Surrogate-model predictions

We ran surrogate HSE06 on a Cl–Si defect pair (Cl_{N}–Si_{Ga}) in wurtzite GaN and found that its binding energy (positive if they attract) (Cl_N(0) + Si_Ga(+1) → Cl_N–Si_Ga(+1)) is 0.13 eV. When the complex formed by a Ca dopant on a Hf site and the vanadium interstitial in o-HfO2 [Pca21] is calculated with ML-predicted HSE06, the binding energy (positive if they attract) (Ca_Hf(-2) + vanadium_i(0) → Ca_Hf–vanadium_i(-2)) is 0.4 eV. We ran ML-predicted HSE06 on a H–Ni defect pair (H_{i}–Ni_{i}) in diamond-cubic Ge and found that its binding energy (positive if they attract) (Fermi level at the valence band's top) is 0.31 eV. When an Al–Mn defect pair (Al_{Si}–Mn_{i}) in diamond cubic Si is calculated with ML-predicted HSE06, the binding energy (positive if they attract) (Al_Si(-1) + Mn_i(+1) → Al_Si–Mn_i(0)) is 0.73 eV. When a Be–S defect pair (Be_{Al}–S_{O}) in α-Al2O3 [R-3c] is calculated with surrogate HSE06, the binding energy (positive if they attract) (Be_Al(+1) + S_O(+4) → Be_Al–S_O(+5)) is 3.13 eV. When a K–vacancy defect pair (K_{In}–v_{O}) in bixbyite In2O3 [Ia-3] is calculated with ML-predicted HSE06, the binding energy (positive if they attract) (between neutral defects) is 5.45 eV. When an Al–C defect pair (Al_{Mo}–C_{Mo}) in molybdenite (MoS2) [P63/mmc] is calculated with surrogate HSE06, the binding energy (positive if they attract) (Al_Mo(-2) + C_Mo(-1) → Al_Mo–C_Mo(-3)) is 0.22 eV. We ran surrogate HSE06 on As on Ga's site next to La on Ga's site in zinc-blende GaAs [F-43m] and found that its binding energy (positive if they attract) (As_Ga(+2) + La_Ga(0) → As_Ga–La_Ga(+2)) is 0.2 eV. When an Ag–Ge defect pair (Ag_{Al}–Ge_{Al}) in cubic AlAs is calculated with estimated HSE06, the binding energy (positive if they attract) (Ag_Al(-1) + Ge_Al(+1) → Ag_Al–Ge_Al(0)) is 0.43 eV. We ran estimated HSE06 on an In–Ta defect pair (In_{B}–Ta_{B}) in h-BN and found that its binding energy (positive if they attract) (In_B(0) + Ta_B(-1) → In_B–Ta_B(-1)) is 1.28 eV. We ran ML-estimated HSE06 on C on Ga's site next to interstitial F in beta-Ga2O3 [C2/m] and found that its binding energy (positive if they attract) (C_Ga(+1) + F_i(+1) → C_Ga–F_i(+2)) is 1.01 eV. We ran ML-estimated HSE06 on Ag on Zn's site next to Y on Zn's site in ZnTe [F-43m] and found that its binding energy (positive if they attract) (Ag_Zn(-1) + Y_Zn(+1) → Ag_Zn–Y_Zn(0)) is 0.35 eV. We ran ML-HSE06 on an Al–O defect pair (Al_{C}–O_{i}) in C [Fd-3m] and found that its binding energy (positive if they attract) (Al_C(-1) + O_i(-2) → Al_C–O_i(-3)) is 0.01 eV. We ran ML-predicted HSE06 on a Be–O defect pair (Be_{Zr}–O_{i}) in monoclinic ZrO2 and found that its binding energy (positive if they attract) (between neutral defects) is 1.8 eV. We ran surrogate HSE06 on a P–Se defect pair (P_{Si}–Se_{O}) in α-quartz SiO2 [P3221] and found that its binding energy (positive if they attract) (P_Si(+1) + Se_O(+1) → P_Si–Se_O(+2)) is -1.09 eV. We ran estimated HSE06 on a Fe–N defect pair (Fe_{Zr}–N_{i}) in ZrHfO4 [Pc] (ordered mixed crystal) and found that its binding energy (positive if they attract) (Fe_Zr(-3) + N_i(-1) → Fe_Zr–N_i(-4)) is -0.05 eV. When the complex formed by the N interstitial and the vanadium interstitial in zinc-blende InP [F-43m] is calculated with ML-HSE06, the binding energy (positive if they attract) (N_i(0) + vanadium_i(+1) → N_i–vanadium_i(+1)) is 1.45 eV. We ran ML-predicted HSE06 on a C–Sn defect pair (C_{Al}–Sn_{Al}) in w-AlN and found that its binding energy (positive if they attract) (C_Al(-2) + Sn_Al(-1) → C_Al–Sn_Al(-3)) is 1.56 eV. When a Li–Si defect pair (Li_{Ga}–Si_{Ga}) in cubic GaSb is calculated with ML-predicted HSE06, the binding energy (positive if they attract) (Li_Ga(-2) + Si_Ga(+1) → Li_Ga–Si_Ga(-1)) is 0.46 eV. We ran ML-estimated HSE06 on Be on Zn's site next to interstitial Ni in wurtzite ZnO [P63mc] and found that its binding energy (positive if they attract) (Be_Zn(0) + Ni_i(0) → Be_Zn–Ni_i(0)) is 0.41 eV. We ran surrogate HSE06 on a Mg–Li defect pair (Mg_{Sn}–Li_{i}) in rutile SnO2 [P42/mnm] and found that its binding energy (positive if they attract) (Fermi level at the valence band's top) is 0.15 eV. We ran ML-predicted HSE06 on a Be–Ta defect pair (Be_{Ga}–Ta_{In}) in CuAu-type GaInAs2 (ordered mixed crystal) and found that its binding energy (positive if they attract) (Be_Ga(-1) + Ta_In(+2) → Be_Ga–Ta_In(+1)) is 0.47 eV. We ran ML-HSE06 on a Ca–F defect pair (Ca_{Ge}–F_{O}) in rutile GeO2 and found that its binding energy (positive if they attract) (Ca_Ge(-2) + F_O(+1) → Ca_Ge–F_O(-1)) is 1.5 eV. We ran ML-HSE06 on Mo on La's site next to interstitial O in hexagonal La2O3 [P-3m1] and found that its binding energy (positive if they attract) (between neutral defects) is 2.94 eV.